Approximate values from a learned model for real and hypothetical materials (not simulated directly):

ML-PBEsol gives a (010)-oriented surface of Lu₄Pa₁₁O₂₁ [P-1, no. 2] a work function of 2.61 eV.
ML-HSE06 predicts that S vacancy in MgMn2GaS4 [I-42m] (remark: further charges may be stable) has a transition level above valence band (0/-1) of 2.51 eV.
ML-r2SCAN+rVV10 predicts that NiAl(110) on a ZrSiO₄(100) (zircon structure) substrate (remark: this method failed a lab check) has a work of separation of 0.86 J/m².
ML-r2SCAN gives the (11-22) surface of BaSb2O6 [P-31m] a surface energy of 0.94 J/m2.